# Estimates from a network trained on simulations

We ran ML-r2SCAN on BaSrMgRu2O8F in P1 and found that its estimated least direct gap is 0.46 eV.
We ran ML-r2SCAN on LaTa2Si2N in I4/mmm and found that its reflectance (450 nm) is 47.0 %.
We ran ML-r²SCAN+rVV10 and r²SCAN on Mg(NH3)2Br2 in Pnma and found that its strongest infrared line is 1602 cm-1.
We ran ML-r2SCAN on Ac3Si4 in P4/mnc and found that its vibrational free energy (1000 K) is -426 meV/atom.